Surrogate-model predictions

Pnma HfSi(210) on P6/mmm CoSn(10-10)
functional: ML-predicted r2SCAN+rVV10
interface separation energy: 2.78 J/m^2

AgMg(110) on C(0001) (graphite structure)
functional: ML-predicted r2SCAN+rVV10
remark: this method failed its lab check
work of interfacial separation per unit area: 0.36 J/m^2

Fddd TiSi2(010) on I4/mcm Mo5Ge3(110)
functional: ML-predicted r2SCAN+rVV10
interface separation energy: 3.47 J/m^2

R-3c AlF₃(01-12) covered by P2₁/c TaON(100)
functional: ML-predicted r2SCAN+rVV10
interface separation energy: 1.66 J/m^2

Fddd TiGe2(001) on Imm2 Cu2SnTe3(101)
functional: ML-predicted r2SCAN+rVV10
interface separation energy: 1.22 J/m^2

R-3m SrZrN2(10-14) on F-43m NbFeSb(110)
functional: ML-predicted r2SCAN+rVV10
interface separation energy: 1.52 J/m^2

P4/mmm TiAlN2(001) [rock salt (100)] on Fm-3m Ag(110)
functional: ML-predicted r2SCAN+rVV10
interface separation energy: 1.82 J/m^2

R3m BaTiO₃(11-20) covered by P6₃/mmc Hf₂S(10-10)
functional: ML-predicted r2SCAN+rVV10
remark: this method failed a lab check: work of separation
interface separation energy: 1.21 J/m^2

I-4 Zr3Te(100) on I41/a SrWO4(001)
functional: ML-predicted r2SCAN+rVV10
remark: this method failed a lab check: work of separation
interface separation energy: 1.59 J/m^2

P6222 NbSi2(0001) on P63/mcm Sc5Si3(0001)
functional: ML-predicted r2SCAN+rVV10
interface separation energy: 3.09 J/m^2

P4/mmm BaNb₄O₆(100) covered by Pm-3m HoTl(110)
functional: ML-predicted r2SCAN+rVV10
interface separation energy: 2.56 J/m^2

I4/m Ti₅Te₄(100) covered by Fm-3m Ni(100)
functional: ML-predicted r2SCAN+rVV10
interface separation energy: 1.71 J/m^2

P6₃/mmc Lu(10-10) covered by P6₃/mmc Ti(0001)
functional: ML-predicted r2SCAN+rVV10
interface separation energy: 3.34 J/m^2

P-31m Ta2N(10-10) on P63/mmc Be(0001)
functional: ML-predicted r2SCAN+rVV10
interface separation energy: 3.43 J/m^2

Im-3m Na(100) covered by Fd-3m ZrW₂(100)
functional: ML-predicted r2SCAN+rVV10
interface separation energy: 1.62 J/m^2

P6₃/mmc Mg(0001) covered by P6/mmm LaCu₂(10-11)
functional: ML-predicted r2SCAN+rVV10
interface separation energy: 1.69 J/m^2

Cr(110) on NbSi2(0001) (C40 structure)
functional: ML-predicted r2SCAN+rVV10
remark: this method has passed no lab check, and failed one on pairs that react
work of interfacial separation per unit area: 4.41 J/m^2

Pm-3n Mo₃Si(100) covered by P4₂/mnm MoO₂(100)
functional: ML-predicted r2SCAN+rVV10
interface separation energy: 3.1 J/m^2

Fm-3m KI(110) covered by P4mm PbTiO₃(100)
functional: ML-predicted r2SCAN+rVV10
interface separation energy: 0.62 J/m^2

Im-3m Cr(111) covered by Fm-3m CoSi₂(111)
functional: ML-predicted r2SCAN+rVV10
interface separation energy: 4.07 J/m^2

P2₁/m ZrS₃(001) covered by Fd-3m YRh₂(111)
functional: ML-predicted r2SCAN+rVV10
remark: this method failed a lab check: work of separation
interface separation energy: 2.13 J/m^2

I4/mcm Zr₂Ni(110) covered by P-31c Ti₃O(0001)
functional: ML-predicted r2SCAN+rVV10
interface separation energy: 4.12 J/m^2

Fm-3m Th(100) on Fd-3m ZrMo2(100)
functional: ML-predicted r2SCAN+rVV10
interface separation energy: 3.37 J/m^2

Pm-3m HoMg(100) on R-3c LaAlO3(01-12)
functional: ML-predicted r2SCAN+rVV10
remark: this method failed a lab check: work of separation
interface separation energy: 2.2 J/m^2